a-Hf₅₅Zr₄₅ by ML-DFT (r2SCAN) (remark: a learned potential made the glass) -> formation energy 0.1 eV/atom
amorphous Si77Ta15Al8 oxide by ML-DFT (r2SCAN) (remark: a learned potential made the glass) -> formation energy -2.9 eV/atom
interface of β-(Al₀.₁₂₅Ga₀.₈₇₅)₂O₃ with β-Al₀.₅In₀.₅GaO₃, (010) orientation, at the in-plane lattice constant of β-Ga₂O₃ by an ML model of a dielectric-dependent hybrid with spin–orbit coupling (remark: this method failed a lab check) -> hole barrier from the first layer into the second -0.2 eV
amorphous As32Si21Se27Te20 by ML-r2SCAN+D3 (remark: a learned potential made the glass) -> estimated gap without tail states 1.6 eV